Estimates, from a fitted model

# ML-estimated bandgap [eV]; ML-estimated formation enthalpy per atom [eV per atom]; ML-estimated thermal conductivity k [W/(m K)]; ML-estimated modulus of compression [gigapascals]; ML-estimated Debye temperature [K]
Mg2Sn1.75Ge0.25PAs3: 1.4 -0.38 3.34 58 282
ReCs5N4: 1.9 -0.38 1.18 21.7 128
Bi5S7Br: 1.2 -0.39 0.68 34.8 180
RhSe5: 1.0 -0.28 2.43 38.8 212
CoBr1.4I0.6O6: 3.4 -0.36 1.53 28.2 250
LaInTeO6: 4.1 -2.24 5.2 127 394
Sr2H4B6O13 (P21): 6.6 -2.48 1.94 55 464
BaSrMo1.97S0.03O8: 4.5 -2.66 2.89 62 318
ZnCaSeO: 3.5 -2.05 3.04 70 315
PbRbCO3F: 4.3 -1.88 0.89 37.1 232
Tb0.98Nd0.02ScO3 (Pnma): 5.6 -3.92 2.45 178 523
Eu2.7Ba0.3In2P4: 0.47 -1.05 1.92 56 254
Zn0.91Co0.09O: 3.3 -1.75 11.1 143 421
Sn0.18P2Pb2.82S8 (P213): 2.3 -0.48 0.69 28.2 188
Ge0.06Sn0.94S: 1.1 -0.50 1.08 33.8 223
SrAl3B4O12: 7.3 -3.13 5.8 160 706
Zr0.1Ge0.9S2: 2.8 -0.54 2.39 20.7 240
Nb0.3Ba0.7S2: 2.1 -1.55 0.97 34.8 234
Ca0.5Cd0.5RuO3: 0.30 -1.66 3.38 177 431
KLi5Zn2S5: 3.8 -1.37 2.28 40.7 386
CuAl0.68Ga0.32Te2: 1.7 -0.42 3.74 52 229
WS0.92O0.08Se (P3m1): 1.7 -0.77 23.7 58 246
Ru0.4Mn0.6O2.16H0.32: 1.0 -1.53 4.08 118 484
Y2TeO2: 2.2 -3.28 5.01 88 323
CsCe2AgS4: 2.0 -1.88 0.95 42.1 208
KLa0.2Tb0.8S2: 3.6 -2.14 2.43 44.6 285
Ba2SnSb2O9: 3.5 -2.28 2.18 108 379
BiSiSe3: 0.74 -0.44 1.04 36.9 189
Sr1.8Eu0.2ZnSb2: 0.58 -0.91 0.92 40.0 208
Sr8.007In0.08Ge2.043Bi7.869O24: 3.1 -2.15 1.07 65 282
LuCrTeO6: 2.8 -2.36 4.74 164 465
Mn(BrO3)2: 2.6 -0.43 2.35 21.5 247